Rough figures, taken from calculations and perturbed at random

Task: estimate the approximate HSE06 result for one N atom in place of a host O atom and a single Si atom replacing Al side by side in α-Al2O3.
Answer: transition level above valence band (+3/+2) 0.29 eV

Task: estimate the approximate HSE06 result for Bi on Si's site next to Sb on Si's site in diamond cubic Si (Fd-3m).
Answer: location of ε(+2/+1) above the valence band edge 1.18 eV